W2CuSi2 [Immm] | ML-r²SCAN | stiffness coefficient c33 429 GPa
CaY5 [Cm] | ML-r²SCAN | lowest plasma frequency ωp 1.1 eV